Machine-learning estimates for real and hypothetical materials

ML-r2SCANh run on Bi11V12TaO48 (C2) finished: magnetization M = 0.002 μB per atom
ML-r2SCAN+rVV10 run on Hg3 Mg8 Pb1 S12 (P1, No. 1), temperature: 300 K finished: median heat-carrier MFP = 10.7 nm
ML-r2SCAN run on Ni3 P3 V1 (Pbam, No. 55) finished: average interband ε₂ between 800 and 2500 nm = 38.5
ML-r2SCAN run on K5Pr4Ge4O16F (P-1) finished: me* along c = 0.51 m0